Within ML-r2SCAN+rVV10 with HSE06 band edges, the H_i defect in tetragonal BiIn2Se4 (space group P4/nnc) (remark: further charges may be stable) is found to have a (1-/0) acceptor level above the valence band of 1.52 eV.

Within ML-DFT (r2SCAN), triclinic LuCuW2O8(1-10) (space group P-1) (from the bulk band edges) is found to have an ionization potential (IP) of 5.80 eV.

Within ML-r2SCAN+rVV10, R-3m Bi(01-12) on Pmn21 Cu2ZnSiS4(110), fit 2 (remark: this method failed a lab check) is found to have an ideal work of separation of 0.36 J m⁻².

monoclinic Ti2V2ClO8F (space group Cm) was studied in ML-DFT (r2SCAN), where its static dielectric constant ε0 equals 31.5.

Within ML-hybrid DFT (HSE06), the Va_Sr defect in orthorhombic SrZnZr2N4 (space group Cmcm) (remark: further charges may be stable) is found to have a (0/1+) donor level above the valence band of 0.24 eV.

Within ML-r2SCAN+rVV10, rhombohedral TlErS2(01-12) (space group R-3m) (remark: 4f levels left out) is found to have an ionization potential (IP) of 5.31 eV.

a GaAs/Al0.125Ga0.875As0.9375Sb0.0625 heterostructure on a (001) GaSb substrate was studied in ML-HSE06 with spin–orbit coupling (remark: this method failed a lab check), where its valence band offset ΔEv (positive if lower in the second layer) equals 0.02 eV.

orthorhombic Ba4InGa2Ag (space group Pmm2) was studied in ML-DFT (r2SCAN), where its electrical resistivity at 300 K equals 145 μΩ cm.

Within ML-DFT (r2SCAN), orthorhombic Ba2Sr2BeO5 (space group Cmcm) is found to have an enthalpy of formation of -2.86 eV per atom.

Within ML-DFT (r2SCAN), SrY2TiN4 (space group Cmcm) is found to have a conduction-band effective mass of 0.55 m0.

Fm-3m PtIn2(111) on P-1 HfZrO4(101) [baddeleyite (-101)] was studied in ML-r2SCAN+rVV10 with HSE06 band edges (remark: this method failed a lab check), where its Schottky barrier height for electrons equals 1.67 eV.

The Va_Cd defect in monoclinic CdGa4O7 (space group C2/c) was studied in ML-DD-RSH-CAM (remark: further charges may be stable), where its (0/1+) donor level above the valence band equals 1.84 eV.

a TiC(100) contact to WSe2 monolayer was studied in ML-r2SCAN+rVV10 with HSE06 band edges (remark: this method failed a lab check), where its Schottky barrier height for electrons equals 0.99 eV.

amorphous In61Zn24W15 oxide was studied in ML-r2SCAN with HSE06's shift (remark: a learned potential made the glass; this method failed a lab check), where its estimated optical band gap (Tauc) equals 2.98 eV.

Within ML-r2SCAN with hybrid band edges, the a-Zr0.9Al0.1O1.95/Ge heterojunction (remark: a learned potential made the glass; this method failed a lab check) is found to have a conduction band offset ΔEc (positive if lower in the semiconductor) of 2.20 eV.

Within ML-r2SCAN+rVV10 with HSE06 band edges, a Ga(010) contact to SnSe monolayer (remark: this method failed a lab check) is found to have a Schottky barrier height for electrons of 0.71 eV.